Surrogate-model predictions for materials that may not exist (not calculations)

ML-r2SCAN run on monoclinic LiVO3 (space group C2/c, #15), at a temperature of 300 K finished: frequency at which the normalised accumulated lattice thermal conductivity reaches 90% = 519 1/cm
ML-r2SCAN+U run on orthorhombic Ni3ZrO5 (space group Pca21, #29), at a temperature of 300 K finished: frequency at which the normalised accumulated lattice thermal conductivity reaches 90% = 177 1/cm
ML-r2SCAN run on MgBiO(PO4) (space group C2/c), at 300 K finished: frequency at which the normalised accumulated lattice thermal conductivity reaches 90% = 286 1/cm
ML-r2SCAN run on rhombohedral RbIn(SO4)2 (space group R-3, #148), at a temperature of 300 K finished: frequency at which the normalised accumulated lattice thermal conductivity reaches 90% = 162 1/cm
ML-r2SCAN run on orthorhombic CaCd3O4 (space group Cmmm, #65), at a temperature of 300 K finished: frequency at which the normalised accumulated lattice thermal conductivity reaches 90% = 167 1/cm
ML-r2SCAN+rVV10 run on Ba5Ca3Te8 (space group R-3m), at 300 K finished: frequency at which the normalised accumulated lattice thermal conductivity reaches 90% = 82 1/cm
ML-r2SCAN run on orthorhombic Li2ZrTeO6 (space group Pnn2, #34), at a temperature of 300 K finished: frequency at which the normalised accumulated lattice thermal conductivity reaches 90% = 183 1/cm
ML-r2SCAN+rVV10 run on monoclinic ordered SnSe0.5S0.5 (space group P21/m, #11), at a temperature of 300 K finished: frequency at which the normalised accumulated lattice thermal conductivity reaches 90% = 107 1/cm
ML-r2SCAN+U run on monoclinic Zn2VO5 (space group C2/c, #15), at a temperature of 300 K finished: frequency at which the normalised accumulated lattice thermal conductivity reaches 90% = 257 1/cm
ML-r2SCAN+rVV10 run on BaMg3S4 (space group Cmmm), at 300 K finished: frequency at which the normalised accumulated lattice thermal conductivity reaches 90% = 228 1/cm
ML-r2SCAN+rVV10 run on monoclinic Ga7SbS12 (space group P2/m, #10), at a temperature of 300 K finished: frequency at which the normalised accumulated lattice thermal conductivity reaches 90% = 114 1/cm
ML-r2SCAN+rVV10 run on tetragonal Ag6VNbS8 (space group P-4m2, #115), at a temperature of 300 K finished: frequency at which the normalised accumulated lattice thermal conductivity reaches 90% = 53.9 1/cm
ML-r2SCAN+U run on monoclinic Mg2NiSbO6 (space group P21/m, #11), at a temperature of 300 K finished: frequency at which the normalised accumulated lattice thermal conductivity reaches 90% = 227 1/cm
ML-r2SCAN run on monoclinic CsDyMo2O8 (space group P2/c, #13), at a temperature of 300 K finished: frequency at which the normalised accumulated lattice thermal conductivity reaches 90% = 414 1/cm
ML-r2SCAN run on Sn(PO4)F (space group C2/c), at 300 K finished: frequency at which the normalised accumulated lattice thermal conductivity reaches 90% = 191 1/cm
ML-r2SCAN+rVV10 run on orthorhombic CsBeVS3 (space group Cmcm, #63), at a temperature of 300 K finished: frequency at which the normalised accumulated lattice thermal conductivity reaches 90% = 253 1/cm